Machine-learning estimates, not calculations

compound; symmetry; case; method; remark; result
α-Al2O3; R-3c; Ge substituting for Al and a single Na atom replacing Al side by side; ML-HSE06; shallow levels aren't counted; position of the +2/+1 level above the VBM 0.33 eV
cubic CdTe; -; Te vacancy directly beside the C_Te substitutional defect; ML-estimated HSE06; -; complex binding energy for total charge +2 0.45 eV
Ge; -; substitutional silicon impurity next to the vanadium interstitial; estimated HSE06; -; pairing energy for Si_Ge[0] + vanadium_i[2+] → (Si_Ge–vanadium_i)[2+] (positive = bound) 0.04 eV
BAs; F-43m; Ta(B) diffusing via V(B), q = -1, zinc-blende; ML-estimated HSE06; -; diffusion barrier 3.86 eV
4H-SiC; -; interstitial Li next to interstitial O; ML-HSE06; -; binding energy for E_F pinned at mid-gap 1.06 eV
rhombohedral LaAlO3; R-3c; 1NN complex of Si on the Al sublattice with a single Ti atom replacing La; ML-estimated HSE06; -; reaction energy gain for Si_Al(+1) + Ti_La(-1) → Si_Al–Ti_La(0) 0.21 eV
tetragonal SrTiO3; -; vacant Ti site with B substituting for Ti as its nearest neighbour; estimated HSE06; shallow levels aren't counted; -1/-5 ionization level above the VBM 1.31 eV
CaF2; Fm-3m; S on F's site next to interstitial N; ML-predicted HSE06; -; binding energy (attraction positive) for S_F(+3) + N_i(+2) → S_F–N_i(+5) -0.89 eV
In2O3; Ia-3; Fe_i with charge 0, bixbyite; surrogate r2SCAN; -; diffusion barrier 0.77 eV
zinc-blende InP; -; Si_In substitutional defect directly beside Cl substituting for P; ML-estimated HSE06; shallow levels aren't counted; energy of the +3/+1 transition above the valence band top 0.6 eV
ZrSiO4; I41/amd; +4 state of Ge in interstitial configuration, zircon-type; ML-estimated r2SCAN; -; activation energy for migration 1.03 eV
HfZrO4; Pc; nearest-neighbour pair of a single Y atom replacing Zr and Sc occupying one Hf site, an ordered alloy; ML-estimated HSE06; -; energy lowering upon pairing, Sc_Hf(0) + Y_Zr(0) → Sc_Hf–Y_Zr(0) 0.87 eV
ZnO; P63mc; Ni interstitial carrying total charge 0, wurtzite; ML-estimated HSE06; -; migration barrier 0.79 eV
wurtzite BeO; -; Te_O + V_O complex, q = 0; surrogate HSE06; -; migration energy 5.06 eV
B1 MgO; -; nearest-neighbour configuration of the Ti_Mg substitutional defect and the Y_Mg substitutional defect; ML-HSE06; shallow levels aren't counted; transition level below conduction band (+3/+2) 3.91 eV
wurtzite GaN; P63mc; first-neighbour pair formed by a single Mg atom replacing Ga and the Cl_i defect; estimated HSE06; shallow levels aren't counted; ε(-1/-2) − E_V 3.04 eV